Estimated by a model fitted to DFT

1. fluorite CeO2, Se substituting for O next to the F_O substitutional defect: ML-HSE06 binding energy (positive if they attract) (F_O(+1) + Se_O(+6) → F_O–Se_O(+7)) -0.47 eV
2. wurtzite ZnO, single Cd atom replacing Zn immediately neighbouring La occupying one Zn site: ML-estimated HSE06 defect-pair binding energy for Cd_Zn(0) + La_Zn(+1) → Cd_Zn–La_Zn(+1) 0.06 eV
3. monoclinic HfO2, 1NN complex of the B_Hf substitutional defect with substitutional Ti on the Hf site: ML-predicted HSE06 binding energy of the +1 complex 0.45 eV
4. β-Si3N4, O atom at an interstitial site beside substitutional In on the Si sublattice: ML-estimated HSE06 (remark: shallow levels aren't counted) energy of the +1/0 transition above the valence band top 0.15 eV
5. α-Al2O3, Mn on Al's site next to S on O's site: ML-estimated HSE06 (remark: shallow levels aren't counted) +3/+2 charge-state transition energy above the VBM 0.94 eV
6. wurtzite GaN, nearest-neighbor pair of Ta at a Ga site and Sc in place of one Ga atom: ML-estimated HSE06 binding energy of the pair in charge state 0 0.28 eV
7. SiGe, ordered as zinc blende (the real alloy is random), Re-on-Si substitution and an extra O atom between lattice sites on neighbouring sites: ML-predicted HSE06 neutral binding energy 0.4 eV
8. monoclinic ZrO2 [P21/c], In on Zr's site next to Ti on Zr's site: ML-estimated HSE06 binding energy associated with In_Zr(-1) + Ti_Zr(-1) → In_Zr–Ti_Zr(-2) -0.13 eV
9. zinc-blende GaP [F-43m], complex of substitutional Cl on the P sublattice and F at a P site: surrogate HSE06 (remark: shallow levels aren't counted) energy of the +4/+2 transition above the valence band top 0.19 eV
10. cubic CdTe, one Si atom in place of a host Cd atom directly beside Li at an interstitial site: ML-estimated HSE06 binding energy in the neutral charge state 0.26 eV
11. Si [Fd-3m], Mn(i)^+2, diamond-cubic: ML-estimated r2SCAN migration barrier 0.84 eV
12. Hf0.5Zr0.5O2 in hafnia's polar orthorhombic form, with Hf and Zr in alternate (001) planes, Ge_Hf substitution beside Al substituting for Hf: surrogate HSE06 pair binding energy for a Fermi level at the host's own trapped hole's level 0.37 eV
13. bixbyite In2O3 [Ia-3], N_i defect next to one Zr atom in place of a host In atom: surrogate HSE06 association energy for Zr_In(+1) + N_i(-1) → Zr_In–N_i(0) 1.06 eV
14. cassiterite (SnO2), one Mo atom in place of a host Sn atom paired with a single Ca atom replacing Sn at nearest-neighbour distance: surrogate HSE06 binding energy (positive if they attract) (between neutral defects) 4.86 eV
15. wurtzite BeO [P63mc], first-neighbour pair formed by the Fe_i defect and Sc on the Be sublattice: surrogate HSE06 (remark: shallow levels aren't counted) thermodynamic +3/+2 level above the valence band 2.68 eV
16. MgO [Fm-3m], Pd(i) in charge state +1, rock-salt: ML-predicted HSE06 hopping barrier for long-range diffusion 0.43 eV
17. cuprite Cu2O, Ge_Cu-Re_Cu complex: ML-predicted HSE06 complex binding energy for total charge 0 0.51 eV
18. rutile TiO2, copper at a titanium site paired with gallium substituting for titanium: estimated HSE06 association energy for Cu_Ti(-1) + Ga_Ti(-1) → Cu_Ti–Ga_Ti(-2) 0.14 eV
19. CuAu-I ordered InGaAs2 [P-4m2], Sn_Ga-V_In pair, an ordered alloy: surrogate HSE06 (remark: shallow levels aren't counted) distance of the 0/-1 level below the conduction band 0.38 eV
20. zinc-blende GaAs [F-43m], complex of the C_As substitutional defect and the Fe-on-Ga substitution at nearest-neighbour separation: ML-predicted HSE06 (remark: shallow levels aren't counted) transition level above valence band (0/-1) 0.04 eV
21. HfSiO4 [I41/amd], In_Si substitutional defect directly beside a single Cl atom replacing O: ML-HSE06 (remark: shallow levels aren't counted) E_C − ε(0/-2) 0.99 eV
22. crystalline InGaZnO4, with Ga and Zn ordered in rows, single Zn atom replacing O directly beside one Sb atom in place of a host Ga atom: ML-estimated HSE06 energy gain upon Sb_Ga(+2) + Zn_O(+4) → Sb_Ga–Zn_O(+6) -2.19 eV
23. zinc-blende InP, Re_In-Be_i complex: surrogate HSE06 (remark: shallow levels aren't counted) E(+1/0) − E_VBM 1.21 eV
24. C [Fd-3m], Al_C-Na_i complex: surrogate HSE06 (remark: shallow levels aren't counted) depth of the +1/0 level below the CBM 4.9 eV
25. ZrSiO4 [I41/amd], La_int in the +3 charge state, zircon-type: surrogate HSE06 diffusion barrier 1.35 eV
26. wurtzite AlN, one O atom in place of a host N atom next to the Cl_i defect: surrogate HSE06 (remark: shallow levels aren't counted) transition level for +1/0 relative to the VBM 2.14 eV
27. zinc-blende ZnS, nearest-neighbour pair of an empty Zn lattice site and the O interstitial: estimated HSE06 (remark: shallow levels aren't counted) E(-1/-2) − E_VBM 1.47 eV
28. β-Ga2O3, carbon in place of one gallium atom paired with a carbon atom occupying an oxygen site: estimated HSE06 fixed-charge binding energy (q = +1) 2.09 eV
29. cubic Sc2O3 [Ia-3], single Na interstitial immediately neighbouring K on the Sc sublattice: estimated HSE06 stabilization energy of the pair in K_Sc(-2) + Na_i(+1) → K_Sc–Na_i(-1) 0.71 eV
30. 2H-WS2, Si on W's site next to Ti on W's site: surrogate HSE06 binding energy of the pair in charge state -3 -0.82 eV
31. ZnTe [F-43m], mobile interstitial P in charge state +1, zinc-blende: surrogate r2SCAN activation energy for migration 0.55 eV
32. 3C-SiC [F-43m], substitutional Be on the C site as a nearest neighbour of the Sb-on-C substitution: estimated HSE06 binding energy (positive if they attract) (Be_C(0) + Sb_C(+1) → Be_C–Sb_C(+1)) 1.17 eV